Surrogate-model predictions

When the Ge_La-Na_i complex in hexagonal La2O3 is calculated with ML-HSE06 (remark: shallow levels aren't counted), the transition level above valence band (+2/0) is 3.31 eV.
When substitutional Ca on the Ti site paired with F substituting for O at nearest-neighbour distance in anatase (TiO2) is calculated with ML-estimated HSE06 (remark: shallow levels aren't counted), the energy of the +1/-1 transition above the valence band top is 1.18 eV.